Surrogate-model predictions for materials that may not exist:

* Ca4Pt5In in P4/mmm: ML-r²SCAN universal anisotropy index 0.75
* HoTiGa in P4/nmm: ML-r²SCAN universal anisotropy index 1.48
* Sc4Ir5Ga in Cmcm: ML-r²SCAN universal anisotropy index 0.154
* SrCuGeO4 in Imma: ML-r²SCAN+U universal anisotropy index 2.40
* MgPt6Sn in P4/mmm: ML-r²SCAN universal anisotropy index 0.268
* Ba8Rh2Au51 in Imm2: ML-r²SCAN universal anisotropy index 0.42
* C13H6O4Se5 in P-1: ML-r²SCAN+rVV10 universal anisotropy index 4.6
* Hf2CoGaRh2Al3 in Amm2: ML-r²SCAN universal anisotropy index 1.32
* U3Mn3CoWO16 in P21/c: ML-r²SCAN+U universal anisotropy index 0.42
* Pb2CdWO6 in P31c: ML-r²SCAN universal anisotropy index 1.47
* RhSbSe in Pca21: ML-r²SCAN universal anisotropy index 0.223
* MgIn2Ga4Pd2Au3 in P6/mmm: ML-r²SCAN universal anisotropy index 0.85
* CaV4O4(AsO4)4 in P-1: ML-r²SCAN+U universal anisotropy index 0.69
* Ag2GaAl6 in Immm: ML-r²SCAN universal anisotropy index 1.04
* Rb2PaTl4Te4S2 in P-1: ML-r²SCAN+rVV10 universal anisotropy index 1.47
* Ga8Al4GeAs11 in Cm: ML-r²SCAN universal anisotropy index 0.52
* Zr3AuLa in Cmcm: ML-r²SCAN universal anisotropy index 0.53
* LaPSe in Pnma: ML-r²SCAN universal anisotropy index 0.38
* Ba5P2OS in Cmc21: ML-r²SCAN+rVV10 universal anisotropy index 0.90
* Ti2Co3Pt in R-3m: ML-r²SCAN universal anisotropy index 0.43
* LaCr4BiBP in R3m: ML-r²SCAN universal anisotropy index 0.252
* Zr2PdZn6 in P-3m1: ML-r²SCAN universal anisotropy index 2.20
* CuCr5S8 in P-1: ML-r²SCAN universal anisotropy index 0.237
* Ba3Cu3Ir6Pt2 in R-3m: ML-r²SCAN universal anisotropy index 1.05